* Au8 Pd2 Zn1 (C2/m): ML-r2SCAN volume 16.6 Å³/atom